Estimates from a network trained on simulations for known or invented materials (not simulated directly)

Calculations on CaMg2In (F-43m) with ML-r2SCAN yield an interband ε_2 at 5 eV of 2.48. With ML-r2SCAN, we obtain for RhS7 (Fm-3m) an interband ε_2 at 5 eV of 4.29.